# Estimates from a network trained on simulations for known or invented materials (not calculations)

Crystal; Symmetry; System; Functional; Remark; Result
Ag2VO6As; P-1; point defect Ta_Ag, at the allowed chemical potentials that minimize its formation energy; ML-r2SCAN with HSE06 band edges; further charges may be stable; formation energy with Fermi level in mid gap 3.1 eV
a-Dy0.8Zn0.2O1.4 on a ML MoSe2 substrate; -; -; ML-r2SCAN with hybrid band edges; "a learned potential made the glass; this method failed a lab check; 4f levels left out"; electron barrier 2.5 eV
GeNb4Te4Se4; F-43m; (100) surface; ML-r2SCAN; -; ionization energy 5.0 eV
CuY3S; Pnma; S vacancy hopping, path: the easiest; ML-r2SCAN+rVV10 on a learned potential's paths; -; migration barrier 2.4 eV
LuTi/a-HfSiO4 stack; -; -; ML-r2SCAN; "a learned potential made the glass; this method failed a lab check"; effective work function 3.7 eV
Al5As3S3; Pmm2; substitutional vanadium on the Al site; ML-r2SCAN with HSE06 band edges; further charges may be stable; transition level above valence band (+1/0) 0.3 eV
(112)-oriented Nb5Cr5As4Ir2 surface; P-4m2; -; ML-r2SCAN; -; work function 4.1 eV
NaPO3; R-3c; -; ML-HSE06; -; electronic permittivity 2.2